A fitted model's guesses for possibly hypothetical materials:

When Y2HfSnAu8 [P4/mmm, #123] is calculated with ML-DFT-r2SCAN, the plasma frequency is 4.1 eV.
We ran ML-DFT-r2SCAN on Ca2ZrMn9Ge5As2 [P-43m] and found that its plasma frequency is 1.7 eV.
We ran ML-DFT-r2SCAN on Ca2MgPt3Zn4 [P-4m2] and found that its plasma frequency is 4.8 eV.
We ran ML-DFT-r2SCAN on Tb6ON5 [C2/m, #12] and found that its plasma frequency is 4.0 eV.
When Zr2B [R-3m, #166] is calculated with ML-r²SCAN+rVV10, the plasma frequency is 3.8 eV.
When Ta2CuS6 [C2/m, #12] is calculated with ML-r²SCAN+rVV10, the plasma frequency is 1.8 eV.
When Gd3Nb4O3 [Pm, #6] is calculated with ML-DFT-r2SCAN, the plasma frequency is 2.6 eV.
When Ba2InAgPd [Pmm2, #25] is calculated with ML-DFT-r2SCAN, the plasma frequency is 3.0 eV.
We ran ML-DFT-r2SCAN on Ba8Sr3Tl8CuO24 [I-4m2, #119] and found that its plasma frequency is 1.1 eV.
When Y3InN [P63/mmc, #194] is calculated with ML-DFT-r2SCAN, the plasma frequency is 2.4 eV.
When Y10Al3Bi3 [P-62m, #189] is calculated with ML-DFT-r2SCAN, the plasma frequency is 1.5 eV.
When Sr15Ca2Sb2Pd4 [I212121, #24] is calculated with ML-DFT-r2SCAN, the plasma frequency is 1.4 eV.
We ran ML-DFT-r2SCAN on Ti3NbGe2C2 [C2, #5] and found that its plasma frequency is 4.0 eV.
When BiAgAl2 [Pnma] is calculated with ML-DFT-r2SCAN, the plasma frequency is 3.6 eV.
We ran ML-DFT-r2SCAN on PtPd12Bi3 [P-6, #174] and found that its plasma frequency is 2.6 eV.
We ran ML-r²SCAN+rVV10 on Ba2SrAl2Bi3Sb5 [Pmm2] and found that its plasma frequency is 3.6 eV.